Estimated by a model fitted to DFT

TmMg (100) on top of PbTe (100) by ML-r2SCAN+rVV10 (remark: this method failed a lab check: work of separation) => ideal work of separation (W_sep) 1.85 J/m2
P213 CoSi(110) on Fm-3m Al(110) by ML-r2SCAN+rVV10 => ideal work of separation (W_sep) 2.4 J/m2
Nb3Sn (100) on top of Zr3Te (110) by ML-r2SCAN+rVV10 => ideal work of separation (W_sep) 3.61 J/m2
TaB2 (0001) on top of Li3Sb (111) by ML-r2SCAN+rVV10 (remark: this method failed a lab check: work of separation) => ideal work of separation (W_sep) 1.6 J/m2
I4/mmm TiH2(101) on Pnma BaCu2Se2(100) by ML-r2SCAN+rVV10 (remark: this method failed a lab check: work of separation) => ideal work of separation (W_sep) 1.33 J/m2
C2/m NiPS3(001) on Fd-3m ZnGa2O4(111) by ML-r2SCAN+rVV10 => ideal work of separation (W_sep) 0.79 J/m2
P63/mmc Re(10-10) on P63/mmc LaSeF(10-10) by ML-r2SCAN+rVV10 (remark: this method failed a lab check: work of separation) => ideal work of separation (W_sep) 0.6 J/m2
Ir3Ge7 (100) on top of Mg (0001) by ML-r2SCAN+rVV10 => ideal work of separation (W_sep) 1.95 J/m2
LaMg2 (111) on top of La2O2Se (0001) by ML-r2SCAN+rVV10 (remark: this method failed a lab check: work of separation) => ideal work of separation (W_sep) 0.92 J/m2
P63/mmc V2AlC(0001) on P213 PdGa(100) by ML-r2SCAN+rVV10 => ideal work of separation (W_sep) 3.8 J/m2
FeNi3 (110) on top of TeO2 (110) by ML-r2SCAN+rVV10 (remark: this method failed a lab check: work of separation) => ideal work of separation (W_sep) 2.27 J/m2
Pb (001) on a HfSi (111) (FeB type) substrate by ML-r2SCAN+rVV10 (remark: this method has passed no lab check, and failed one on pairs that react) => separation work 1.36 J/m2
Sc (0001) on a BaWO4 (101) (scheelite type) substrate by ML-r2SCAN+rVV10 (remark: this method failed a lab check: a work of adhesion's change between two substrates) => separation work 1.05 J/m2
La2O2S (01-11) on top of NdS2 (100) by ML-r2SCAN+rVV10 => ideal work of separation (W_sep) 1.13 J/m2
Sr (0001) on top of PrH2 (111) by ML-r2SCAN+rVV10 => ideal work of separation (W_sep) 0.79 J/m2
Immm Ti3B4(001) on Ia-3 La2O3(110) by ML-r2SCAN+rVV10 (remark: this method failed a lab check: work of separation) => ideal work of separation (W_sep) 1.34 J/m2
Hf3Ge2 (100) on top of HfO2 (001) [Pbca] by ML-r2SCAN+rVV10 (remark: this method failed a lab check: work of separation) => ideal work of separation (W_sep) 2.44 J/m2
Ba3SnO (111) on top of NdPt2 (100) by ML-r2SCAN+rVV10 => ideal work of separation (W_sep) 2.11 J/m2
Pb (111) on a TiSi (110) (FeB type) substrate by ML-r2SCAN+rVV10 (remark: this method has passed no lab check, and failed one on pairs that react) => separation work 1.31 J/m2
Im-3m Li(110) on Fm-3m TaN(100) by ML-r2SCAN+rVV10 => ideal work of separation (W_sep) 1.66 J/m2
ThRh3 (100) on top of BaMoO3 (100) by ML-r2SCAN+rVV10 => ideal work of separation (W_sep) 3.32 J/m2
Pd4S (100) on top of Ba3SnO (110) by ML-r2SCAN+rVV10 => ideal work of separation (W_sep) 1.88 J/m2
Co2FeAl (110) on top of MoSe2 (0001) by ML-r2SCAN+rVV10 (remark: this method failed a lab check: work of separation) => ideal work of separation (W_sep) 1.11 J/m2
R-3m Sr2NBr(0001) on Fm-3m ThO2(111) by ML-r2SCAN+rVV10 => ideal work of separation (W_sep) 0.34 J/m2